Predictions of a model fitted to DFT for real and hypothetical materials (not calculations).

With ML-r2SCAN+rVV10, we obtain for hexagonal Hf2S (10-12) covered by orthorhombic P (010) (remark: this method failed a lab check) an interfacial work of separation of 2.69 J m-2.
Calculations on B and Hf on each other's sites in HfB2 [P6/mmm] (charge: 0) with ML-r²SCAN yield a defect formation energy E_form of a closely spaced antisite pair of 14.24 eV.
With ML-r2SCAN+rVV10, we obtain for a-Ta2O5–HfO2–ZrO2 (55 mol% Ta2O5, 31 mol% HfO2, 14 mol% ZrO2) (remark: a learned potential made the glass) a ΔE_form of -3.21 eV/atom.
Calculations on Mn_Sb in potassium antimonide KSb [P21/c] with ML-DD-RSH-CAM (remark: further charges may be stable) yield a charge-state transition level (0/1−) referenced to the VBM of 0.86 eV.